Machine-learning estimates, not calculations

Fdd2 Sr3As4(010) on P63mc InN(11-20) was studied in ML-predicted r2SCAN+rVV10, where its work per unit area to separate the interface into two free surfaces equals 0.95 J/m^2. Within ML-predicted r2SCAN+rVV10, Pmmn Ag3Sn(001) on Pnnm FeSe2(001) (remark: this method failed a lab check: work of separation) is found to have a work per unit area to separate the interface into two free surfaces of 1.37 J/m^2. Within ML-predicted r2SCAN+rVV10, I-4 Zr3Te(100) on F-43m CdS(100) (remark: this method failed a lab check: work of separation) is found to have a work per unit area to separate the interface into two free surfaces of 2.64 J/m^2. the Ru7B3 (11-20)/Ti2AlC (0001) interface was studied in ML-predicted r2SCAN+rVV10, where its work per unit area to separate the interface into two free surfaces equals 5.41 J/m^2. the Rb2O (110)/CuGaSe2 (110) interface was studied in ML-predicted r2SCAN+rVV10, where its work per unit area to separate the interface into two free surfaces equals 1.11 J/m^2. I4/mcm Ta2B(101) on Fd-3m LiZn(111) was studied in ML-predicted r2SCAN+rVV10, where its work per unit area to separate the interface into two free surfaces equals 2.87 J/m^2. Pm-3m HoHg(110) on F-43m NbRuSb(110) was studied in ML-predicted r2SCAN+rVV10 (remark: this method failed a lab check: work of separation), where its work per unit area to separate the interface into two free surfaces equals 2.74 J/m^2. the Dy (10-10)/Pt5Se4 (001) interface was studied in ML-predicted r2SCAN+rVV10, where its work per unit area to separate the interface into two free surfaces equals 3.11 J/m^2. Within ML-predicted r2SCAN+rVV10, the rhombohedral MoS2 (0001)/Cr2O3 (0001) interface is found to have a work per unit area to separate the interface into two free surfaces of 0.52 J/m^2. Within ML-predicted r2SCAN+rVV10, the Zr5Al3C (10-11)/InAs (110) interface (remark: this method failed a lab check: work of separation) is found to have a work per unit area to separate the interface into two free surfaces of 2.03 J/m^2. P63/mmc Hf(0001) on Pa-3 PdAs2(111) was studied in ML-predicted r2SCAN+rVV10, where its work per unit area to separate the interface into two free surfaces equals 3.71 J/m^2. Within ML-predicted r2SCAN+rVV10, the Sb (0001)/Mo (110) interface is found to have a work per unit area to separate the interface into two free surfaces of 1.94 J/m^2. Within ML-predicted r2SCAN+rVV10, the PdHg (101)/CrB4 (001) interface is found to have a work per unit area to separate the interface into two free surfaces of 2.45 J/m^2. Within ML-predicted r2SCAN+rVV10, the RuSi (100)/ScPtSb (100) interface is found to have a work per unit area to separate the interface into two free surfaces of 2.92 J/m^2. Within ML-predicted r2SCAN+rVV10, Fm-3m KI(110) on Pca21 HfO2(110) is found to have a work per unit area to separate the interface into two free surfaces of 0.71 J/m^2. Within ML-predicted r2SCAN+rVV10, P6/mmm YB2(10-11) on F-43m CdS(110) (remark: this method failed a lab check: work of separation) is found to have a work per unit area to separate the interface into two free surfaces of 1.76 J/m^2.